Estimates, from a fitted model

For each compound: ML-estimated fundamental band gap [electron volts]; ML-estimated volume per atom [Å³]; ML-estimated bulk modulus K [GPa]
Li2CaO2 (P-3m1): 7.01, 10.66, 87
Ag0.92Cu0.08Se: 0.73, 22.6, 47.1
La4Ge0.15Si0.85S4O4 (C2/m): 3.00, 19.30, 93
RbEuAl6O11: 3.69, 12.92, 108
Lu0.1Ho0.9VO4: 3.75, 13.22, 138
ErCr0.94In0.06O3: 3.28, 10.92, 204
Li0.98Zn0.02Ge1.95Al0.05N3: 3.89, 11.19, 139
Al0.49Ga0.51P: 2.38, 20.4, 88